# Estimates from a network trained on simulations for possibly hypothetical materials

At the ML-r²SCAN+rVV10 level, amorphous Si28Sb60Te12 (remark: a learned potential made the glass) shows a Young's modulus E of 36 GPa. According to ML-r²SCAN+rVV10, amorphous Nb42As25Se33 (remark: a learned potential made the glass) has a Young's modulus E of 72 GPa. At the ML-r²SCAN+rVV10 level, amorphous 84HfO2·16BaO (remark: a learned potential made the glass) shows a Young's modulus E of 116 GPa. At the ML-r²SCAN+rVV10 level, amorphous Ge29As6Se46Te19 (remark: a learned potential made the glass) shows a Young's modulus E of 18 GPa. According to ML-r²SCAN+rVV10, amorphous Si44Sb15P24S17 (remark: a learned potential made the glass) has a Young's modulus E of 52 GPa. According to ML-DFT (r2SCAN), amorphous Ni74Nb21La5 (remark: a learned potential made the glass; the modulus is about 15% above a fully relaxed glass's) has a Young's modulus E of 117 GPa. According to ML-r²SCAN+rVV10, amorphous In20Te20Se60 (remark: a learned potential made the glass) has a Young's modulus E of 23 GPa. According to ML-r²SCAN+rVV10, amorphous Si0.65Al0.3Y0.05O1.327N0.332 (remark: a learned potential made the glass) has a Young's modulus E of 116 GPa. According to ML-r²SCAN+rVV10, amorphous Zr89Fe11 oxide (remark: a learned potential made the glass) has a Young's modulus E of 136 GPa. According to ML-r²SCAN+rVV10, amorphous As12Sb48Se40 (remark: a learned potential made the glass) has a Young's modulus E of 24 GPa. At the ML-r²SCAN+rVV10 level, amorphous 74.9SiO2-18.2HfO2-7Ta2O5 (mol%) (remark: a learned potential made the glass) shows a Young's modulus E of 69 GPa. According to ML-DFT (r2SCAN), amorphous Mo39Nb17B26P18 (remark: a learned potential made the glass; the modulus is about 15% above a fully relaxed glass's) has a Young's modulus E of 221 GPa.